Estimates from a network trained on simulations for real and hypothetical materials.

BeGaBSe4 (I-4), temperature: 300; ML-r2SCAN+rVV10; mean lattice thermal conductivity with one isotope of each element at 300 K by the Boltzmann equation in r2SCAN 17.0 W/(m K)
trigonal Fe4Nb2O9 (P-3c1), at T = 300 K; ML-r2SCAN+U; isotopically pure lattice thermal conductivity 4.1 W/(m K)
orthorhombic BaLa2S4 (Pnma), temperature: 300; ML-r2SCAN+rVV10; mean lattice thermal conductivity with one isotope of each element at 300 K by the Boltzmann equation in r2SCAN 1.93 W/(m K)
tetrabasic lead sulfate (Pb5O4(SO4)), temperature: 300; ML-r2SCAN meta-GGA; mean lattice thermal conductivity with one isotope of each element at 300 K by the Boltzmann equation in r2SCAN 0.61 W/(m K)
rhombohedral Mg15NiO16 (R-3m), at T = 300 K; ML-r2SCAN+U; isotopically pure lattice thermal conductivity 28.9 W/(m K)
RbRaSnNbO6 (F-43m), temperature: 300; ML-r2SCAN meta-GGA; mean lattice thermal conductivity with one isotope of each element at 300 K by the Boltzmann equation in r2SCAN 9.3 W/(m K)
triclinic YScTe2SeS (P-1), at T = 300 K; ML-r2SCAN meta-GGA; isotopically pure lattice thermal conductivity 1.31 W/(m K)
Ca3V4Co2Si4Se12O10 (C2/c), at 300 K; ML-r2SCAN+U; isotopically pure lattice thermal conductivity 1.14 W/(m K)
YSb3S6 (P21/m), at 300 K; ML-r2SCAN+rVV10; isotopically pure lattice thermal conductivity 1.66 W/(m K)
monoclinic H2CoSiS4 (Cm); ML-r2SCAN+rVV10; mean lattice thermal conductivity with one isotope of each element at 300 K by the Boltzmann equation in r2SCAN 6.6 W/(m K)
tetragonal Cs2MgGeSe4 (I-4); ML-r2SCAN+rVV10; mean lattice thermal conductivity with one isotope of each element at 300 K by the Boltzmann equation in r2SCAN 0.61 W/(m K)
rhombohedral CrV6Sb3O24 (R3), at T = 300 K; ML-r2SCAN meta-GGA; isotopically pure lattice thermal conductivity 2.05 W/(m K)
monoclinic Cs6Na2HfSnO8 (P2_1), temperature: 300; ML-r2SCAN meta-GGA; mean lattice thermal conductivity with one isotope of each element at 300 K by the Boltzmann equation in r2SCAN 0.56 W/(m K)
monoclinic BiDy3S6 (P2_1/m), at T = 300 K; ML-r2SCAN meta-GGA; isotopically pure lattice thermal conductivity 1.25 W/(m K)
C26H30O10 (P-1), temperature: 300; ML-r2SCAN meta-GGA; mean lattice thermal conductivity with one isotope of each element at 300 K by the Boltzmann equation in r2SCAN 1.42 W/(m K)
tetragonal MnAgBSbSe2O2 (P4/nmm), at T = 300 K; ML-r2SCAN meta-GGA; isotopically pure lattice thermal conductivity 1.29 W/(m K)